ML-r2SCAN meta-GGA predicts that ScPd<sub>3</sub>Sn in Pnma has an elastic stiffness constant C<sub>13</sub> of 111 GPa.

ML-r2SCAN meta-GGA predicts that Y2Pd2PbGe in P-4m2 has an elastic stiffness constant C<sub>13</sub> of 74 GPa.

ML-r2SCAN meta-GGA gives ScPdPtGa in Pmmm an elastic stiffness constant C<sub>13</sub> of 137 GPa.

ML-r2SCAN meta-GGA predicts that Ti<sub>2</sub>N<sub>2</sub>S in Aem2 has an elastic stiffness constant C<sub>13</sub> of 96 GPa.

ML-r2SCAN meta-GGA predicts that Er<sub>2</sub>RuIn in P4/mmm has an elastic stiffness constant C<sub>13</sub> of 67 GPa.

ML-r2SCAN meta-GGA predicts that LaSn<sub>2</sub> in Cmcm has an elastic stiffness constant C<sub>13</sub> of 45 GPa.

ML-r²SCAN+rVV10 and r²SCAN predicts that RbSnP in P63mc has an elastic stiffness constant C<sub>13</sub> of 14 GPa.

ML-r2SCAN meta-GGA gives LaMn2GaGe in P4/nmm an elastic stiffness constant C<sub>13</sub> of 51 GPa.

ML-r2SCAN meta-GGA predicts that Sr<sub>14</sub>Mg<sub>5</sub>Pt<sub>7</sub>Au<sub>23</sub> in Pm has an elastic stiffness constant C<sub>13</sub> of 50 GPa.

ML-r2SCAN meta-GGA predicts that YNiB in P6<sub>3</sub>/mmc has an elastic stiffness constant C<sub>13</sub> of 86 GPa.

ML-r2SCAN meta-GGA gives Sc<sub>2</sub>CoZnGa<sub>4</sub> in Amm2 an elastic stiffness constant C<sub>13</sub> of 54 GPa.

ML-r²SCAN+U gives Sr<sub>3</sub>Sn<sub>2</sub>VO<sub>9</sub> in C2/m an elastic stiffness constant C<sub>13</sub> of 110 GPa.

ML-r2SCAN meta-GGA predicts that CuSbGe4Se8 in C2 has an elastic stiffness constant C<sub>13</sub> of 13 GPa.

ML-r2SCAN meta-GGA predicts that Li<sub>2</sub>SrPa<sub>2</sub>O<sub>7</sub> in P2<sub>1</sub> has an elastic stiffness constant C<sub>13</sub> of 64 GPa.

ML-r²SCAN+rVV10 predicts that Sn5Se6 in C2/m has an elastic stiffness constant C<sub>13</sub> of 33 GPa.

ML-r²SCAN+U predicts that Cu<sub>4</sub>Ge<sub>9</sub>O<sub>20</sub> in I4<sub>1</sub>/a has an elastic stiffness constant C<sub>13</sub> of 109 GPa.